Machine-learning estimates, not calculations

Calculations on the (Ni<sub>i</sub> + Ni<sub>i</sub>) complex in 4H-carborundum with surrogate HSE06 (remark: shallow levels aren't counted) yield a (2+/+) level relative to the valence band maximum of 0.51 eV.